YbHg (110) on a Rb2ZrCl6 (110) [Fm-3m] substrate by ML-r2SCAN+rVV10 with HSE06 band edges (remark: this method failed a lab check) → Schottky barrier to the conduction band 0.31 eV
TiIr3 (100) on a SrO (100) substrate by ML-r2SCAN+rVV10 with HSE06 band edges (remark: this method failed a lab check) → Schottky barrier to the conduction band 1.32 eV
In (110) on a Ba5Sb4 (100) substrate by ML-r2SCAN+rVV10 with HSE06 band edges (remark: this method failed a lab check) → Schottky barrier to the conduction band 0.25 eV
TaAs2 (20-1) on a LiTaO3 (11-20) substrate by ML-r2SCAN+rVV10 with HSE06 band edges (remark: this method failed a lab check) → Schottky barrier to the conduction band 1.18 eV